Surrogate-model predictions

| Compound | Functional | Remark | Work of separation [J/m²] |
|---|---|---|---|
| TeO3(11-20) (R-3c) grown on GeO2(100) (P42/mnm) | ML-estimated r2SCAN+rVV10 | - | 2.3 |
| Pnnm PtGe2(101) on P4/mmm CuAu(101) | ML-estimated r2SCAN+rVV10 | - | 2.2 |
| PdCu3(110) (Pm-3m) grown on Mo2GaC(0001) (P63/mmc) | ML-estimated r2SCAN+rVV10 | - | 4.1 |
| Fe(110) (Im-3m) grown on KNdTe2(10-14) (R-3m) | ML-estimated r2SCAN+rVV10 | this method failed a lab check: work of separation | 1.3 |
| Cmcm ZrSi2(001) on Fm-3m Ni(111) | ML-estimated r2SCAN+rVV10 | - | 3.9 |
| Zr(10-11) (P63/mmc) grown on Cu2SnTe3(010) (Imm2) | ML-estimated r2SCAN+rVV10 | - | 2.4 |
| LaGa2(10-12) (P6/mmm) grown on CuAl(001) (C2/m) | ML-estimated r2SCAN+rVV10 | - | 2.4 |
| P-6m2 ZrTe(10-10) on P4/nmm BiOBr(001) | ML-estimated r2SCAN+rVV10 | this method failed a lab check: work of separation | 0.3 |
| R-3m Bi4Se3(0001) on Fm-3m Au(100) | ML-estimated r2SCAN+rVV10 | - | 1.1 |
| Na(111) (Im-3m) grown on Ta3B2(100) (P4/mbm) | ML-estimated r2SCAN+rVV10 | - | 1.6 |
| AgGaTe2(101) (I-42d) grown on BaF2(111) (Fm-3m) | ML-estimated r2SCAN+rVV10 | - | 0.3 |
| P63/mmc Ti2AlN(0001) on Pmmn Cu3Al(100) | ML-estimated r2SCAN+rVV10 | - | 4.3 |